Estimated by a model fitted to DFT

[ML-estimated HSE06] α-Al2O3, Cl atom occupying an O site paired with Ta replacing an Al atom (remark: shallow levels aren't counted): ε(+1/0) referenced to the valence band edge = 6.69 eV
[surrogate HSE06] polar orthorhombic HfO2, H at an interstitial site and Se substituting for O side by side (remark: shallow levels aren't counted): thermodynamic charge transition level (+7/+5) from the valence band = 0.46 eV
[ML-estimated HSE06] bulk hexagonal BN, Mg on B's site next to Y on B's site (remark: shallow levels aren't counted): transition level above valence band (+1/0) = 1.49 eV
[estimated HSE06] wurtzite AlN, Ta_Al substitutional defect and Ta substituting for Al side by side (remark: shallow levels aren't counted): thermodynamic charge transition level (+4/+3) from the valence band = 2.34 eV
[surrogate HSE06] Hf0.5Zr0.5O2 in hafnia's polar orthorhombic form, with Hf and Zr in alternate (001) planes, Zn at a Hf site beside Sr at a Zr site (remark: shallow levels aren't counted): (-1/-2) level measured from the valence band maximum = 1.28 eV
[surrogate HSE06] alpha-quartz SiO2 (space group P3221), Cd on the Si sublattice in the first coordination shell of the Zr_Si substitutional defect (remark: shallow levels aren't counted): +1/0 level relative to the VBM = 0.28 eV
[estimated HSE06] 3C-SiC (space group F-43m), complex of Cd replacing a C atom and interstitial Ni (remark: shallow levels aren't counted): +2/+1 level relative to the VBM = 0.29 eV
[surrogate DFT-HSE06] rutile germanium dioxide, complex of substitutional tin on the germanium site and vanadium in an interstitial position (remark: shallow levels aren't counted): charge-state transition level (+2/+1) referenced to the VBM = 2.78 eV
[surrogate HSE06] C (space group Fd-3m), Se on C's site next to Sn on C's site (remark: shallow levels aren't counted): location of ε(0/-1) above the valence band edge = 5.27 eV
[ML-HSE06] α-GaN, Ag on Ga's site next to As on N's site (remark: shallow levels aren't counted): transition level for +1/0 relative to the VBM = 0.58 eV
[estimated HSE06] cubic BAs, substitutional In on the B sublattice next to the As vacancy (remark: shallow levels aren't counted): ε(0/-1) above the valence band maximum = 1.13 eV
[ML-HSE06] hexagonal La2O3, O replacing a La atom next to an extra, interstitial H atom (remark: shallow levels aren't counted): ε(-2/-4) − E_V = 3.75 eV
[ML-estimated HSE06] germanium, complex of a Ca_Ge substitution and In in place of one Ge atom (remark: shallow levels aren't counted): E(0/-1) − E_VBM = 0.2 eV
[surrogate HSE06] β-Ga2O3 (space group C2/m), interstitial Mn next to interstitial vanadium (V, which isn't a vacancy) (remark: shallow levels aren't counted): trap level Et − Ev (3+/2+) = 2.51 eV
[ML-estimated HSE06] beta-Si3N4, complex of the Ba-on-Si substitution and interstitial N at nearest-neighbour separation (remark: shallow levels aren't counted): transition level above valence band (-1/-2) = 3.45 eV
[ML-estimated HSE06] α-BeO, interstitial Li beside F substituting for O (remark: shallow levels aren't counted): thermodynamic charge transition level (+2/0) from the valence band = 6.33 eV
[ML-HSE06] wurtzite ZnO (space group P63mc), S_O-Fe_i pair (remark: shallow levels aren't counted): transition level above valence band (+3/+2) = 0.34 eV
[ML-estimated HSE06] bulk 2H-WS2, Mg_W-Cu_i pair (remark: shallow levels aren't counted): E(-1/-2) − E_VBM = 0.59 eV
[ML-estimated HSE06] silicon, Co atom at an interstitial site beside a Cl interstitial (remark: shallow levels aren't counted): location of ε(+2/+1) above the valence band edge = 0.57 eV
[ML-estimated HSE06] zinc-blende GaP, Mg on Ga's site next to interstitial Cl (remark: shallow levels aren't counted): transition level for -1/-2 relative to the VBM = 1.55 eV
[estimated HSE06] monoclinic ZrO2, La in place of one Zr atom next to W at a Zr site (remark: shallow levels aren't counted): transition level above valence band (-1/-2) = 4.96 eV
[surrogate HSE06] zinc-blende GaAs, Be on Ga's site next to Cl on As's site (remark: shallow levels aren't counted): position of the +1/-1 level above the VBM = 1.21 eV
[ML-predicted HSE06] fluorite CaF2, Ga-on-Ca substitution next to a single Ca interstitial (remark: shallow levels aren't counted): thermodynamic -1/-3 level above the valence band = 9.27 eV